Machine-learning estimates, not calculations

ML-r2SCAN+rVV10 predicts that orthorhombic SiSe2(100) grown on tetragonal Ga2AsP(100) [zincblende (110)] has a work of separation W_sep of 0.2 J m-2.
ML-r2SCAN+rVV10 gives W(100) (Im-3m) grown on rhombohedral SrZrN2(10-14) (remark: this method failed a lab check: work of separation) a work of separation W_sep of 2.3 J m-2.
ML-r2SCAN+rVV10 gives Im-3m Mo(110) on I-42m Cu2CdSnS4(001) (remark: this method failed a lab check: work of separation) a work of separation W_sep of 2.6 J m-2.
ML-r2SCAN+rVV10 gives cubic LaNi2(100) grown on orthorhombic WTe2(001) a work of separation W_sep of 1.2 J m-2.
ML-r2SCAN+rVV10 gives Pm-3n Nb3Sn(100) on P21/c NdSe2(100) (remark: this method failed a lab check: work of separation) a work of separation W_sep of 1.9 J m-2.
ML-r2SCAN+rVV10 predicts that Pm-3m YPt3(100) on C2/c Li3TaO4(001) (remark: this method failed a lab check: work of separation) has a work of separation W_sep of 1.5 J m-2.
ML-r2SCAN+rVV10 predicts that tetragonal RuO2(100) grown on tetragonal NiF2(100) (remark: this method failed a lab check: work of separation) has a work of separation W_sep of 2.4 J m-2.
ML-r2SCAN+rVV10 predicts that orthorhombic InGaN2(100) [wurtzite (11-20)] grown on cubic ZnSe(110) has a work of separation W_sep of 0.7 J m-2.
ML-r2SCAN+rVV10 predicts that cubic YRh2(100) grown on tetragonal Cr5B3(001) has a work of separation W_sep of 4.5 J m-2.
ML-r2SCAN+rVV10 gives cubic Ag(100) grown on monoclinic NbSb2(20-1) a work of separation W_sep of 1.6 J m-2.
ML-r2SCAN+rVV10 gives P63/m Nb3S4(11-20) on Pm-3m LuPd(100) a work of separation W_sep of 2.5 J m-2.
ML-r2SCAN+rVV10 gives tetragonal CuGaS2(110) grown on cubic KCl(110) a work of separation W_sep of 0.4 J m-2.
ML-r2SCAN+rVV10 gives orthorhombic GeSe(001) grown on cubic Na2O(110) a work of separation W_sep of 1 J m-2.
ML-r2SCAN+rVV10 predicts that orthorhombic Nb2C(100) grown on rhombohedral RbDyS2(10-11) (remark: this method failed a lab check: work of separation) has a work of separation W_sep of 1.7 J m-2.
ML-r2SCAN+rVV10 gives Fe(110) on Sr-ended SrVO3(001) (cubic perovskite structure) (remark: this method has passed no lab check, and failed one on pairs that react) a work of separation W_sep of 1.2 J m-2.
ML-r2SCAN+rVV10 predicts that I41/amd Sn(110) on C2/m Gd3BiO3(001) (remark: this method failed a lab check: work of separation) has a work of separation W_sep of 0.8 J m-2.